Estimates for ideal, clean interfaces

Ti-terminated Ti₂SC (0001) with a Cd (0001) overlayer by surrogate r2SCAN+rVV10 (remark: this method has passed no lab check, and failed one on pairs that react) -> interfacial work of separation 2.93 J m-2
Ga (111) [Cmce] grown on Ge₂Sb₂Te₅ (0001) [P3̄m1] by surrogate r2SCAN+rVV10 (remark: this method failed a lab check: work of separation) -> interfacial work of separation 0.58 J m-2
P6/mmm CoSn(0001) on Fd-3m PrMg2(100) by surrogate r2SCAN+rVV10 -> interfacial work of separation 3.01 J m-2
K₂Se₃ (110) [Cmc2₁] grown on MgGeO₃ (111̄) [C2/c] by surrogate r2SCAN+rVV10 -> interfacial work of separation 0.68 J m-2
Pm-3m LaCd(111) on R-3m PtCoO2(0001) by surrogate r2SCAN+rVV10 -> interfacial work of separation 4.68 J m-2
Fm-3m ScAs(100) on Fd-3m HfMo2(110) by surrogate r2SCAN+rVV10 -> interfacial work of separation 2.62 J m-2
Pd₄Se (001) [P4̄2₁c] grown on Fe (110) [Im3̄m] by surrogate r2SCAN+rVV10 -> interfacial work of separation 3.54 J m-2
Cmcm TiSi2(010) on I4/mmm Sr2ZnN2(110) by surrogate r2SCAN+rVV10 (remark: this method failed a lab check: work of separation) -> interfacial work of separation 2.49 J m-2
Ti₅Si₃ (0001) [P6₃/mcm] grown on FePt (100) [P4/mmm] by surrogate r2SCAN+rVV10 -> interfacial work of separation 4.52 J m-2
CoSi (110) [P2₁3] grown on BeO (101̄0) [P6₃mc] by surrogate r2SCAN+rVV10 (remark: this method failed a lab check: work of separation) -> interfacial work of separation 0.9 J m-2
PtTe₂ (0001) [P3̄m1] grown on AgAuF₄ (112) [I4/mcm] by surrogate r2SCAN+rVV10 (remark: this method failed a lab check: work of separation) -> interfacial work of separation 0.49 J m-2
I4/mmm OsAl2(001) on Imm2 SrSi6N8(100) by surrogate r2SCAN+rVV10 -> interfacial work of separation 2.45 J m-2
KSnAs (101̄0) [P6₃mc] grown on BaTiO₃ (100) [P4mm] by surrogate r2SCAN+rVV10 -> interfacial work of separation 0.95 J m-2
Immm Nb3B4(001) on P3221 SiO2(10-10) by surrogate r2SCAN+rVV10 (remark: this method failed a lab check: work of separation) -> interfacial work of separation 3.4 J m-2
Pd (111) [Fm3̄m] grown on Co₂B (211) [I4/mcm] by surrogate r2SCAN+rVV10 -> interfacial work of separation 4.47 J m-2
NbO (100) [Pm3̄m] grown on YCuO₂ (112̄2) [P6₃/mmc] by surrogate r2SCAN+rVV10 (remark: this method failed a lab check: work of separation) -> interfacial work of separation 2.33 J m-2
Fm-3m CoSi2(111) on Im-3m K(100) by surrogate r2SCAN+rVV10 -> interfacial work of separation 1.15 J m-2
LiPb (011̄2) [R3̄m] grown on CuBSe₂ (101) [I4̄2d] by surrogate r2SCAN+rVV10 (remark: this method failed a lab check: work of separation) -> interfacial work of separation 0.91 J m-2
Pm-3m BaMoO3(110) on Pbam Bi2Al4O9(100) by surrogate r2SCAN+rVV10 (remark: this method failed a lab check: work of separation) -> interfacial work of separation 1.25 J m-2
CuAu (101) [P4/mmm] grown on LaS (100) [Fm3̄m] by surrogate r2SCAN+rVV10 -> interfacial work of separation 1.85 J m-2
YB₁₂ (111) [Fm3̄m] grown on ScB₂ (0001) [P6/mmm] by surrogate r2SCAN+rVV10 -> interfacial work of separation 7.32 J m-2
In (110) [I4/mmm] grown on Gd₃NbO₇ (010) [Cmcm] by surrogate r2SCAN+rVV10 (remark: this method failed a lab check: work of separation) -> interfacial work of separation 0.76 J m-2
TiSe (101̄0) [P6₃/mmc] grown on NaTmS₂ (0001) [R3̄m] by surrogate r2SCAN+rVV10 (remark: this method failed a lab check: work of separation) -> interfacial work of separation 0.24 J m-2
MoSi₂ (110) [I4/mmm] grown on TiIr₃ (100) [Pm3̄m] by surrogate r2SCAN+rVV10 -> interfacial work of separation 5.32 J m-2
NbIr (101) [P4/mmm] grown on MoO₂ (100) [P2₁/c] by surrogate r2SCAN+rVV10 -> interfacial work of separation 3.14 J m-2
NdS (100) [Fm3̄m] grown on RbSmS₂ (112̄0) [R3̄m] by surrogate r2SCAN+rVV10 (remark: this method failed a lab check: work of separation) -> interfacial work of separation 0.85 J m-2
Fm-3m SrF2(111) on R-3m KLaTe2(0001) by surrogate r2SCAN+rVV10 -> interfacial work of separation 0.14 J m-2
Rh (100) [Fm3̄m] grown on KI (110) [Fm3̄m] by surrogate r2SCAN+rVV10 (remark: this method failed a lab check: work of separation) -> interfacial work of separation 0.84 J m-2
CoSi (100) [P2₁3] grown on CsF (100) [Fm3̄m] by surrogate r2SCAN+rVV10 (remark: this method failed a lab check: work of separation) -> interfacial work of separation 0.5 J m-2
Ta₃Al₂C (110) [P4₁32] grown on SrY₂O₄ (001) [Pnma] by surrogate r2SCAN+rVV10 (remark: this method failed a lab check: work of separation) -> interfacial work of separation 2.02 J m-2
I-42d CdSnP2(100) on I4/mcm Ba3TiS5(001) by surrogate r2SCAN+rVV10 -> interfacial work of separation 0.87 J m-2
GeTe (100) [Fm3̄m] grown on Ca₄P₂O (001) [I4/mmm] by surrogate r2SCAN+rVV10 -> interfacial work of separation 0.91 J m-2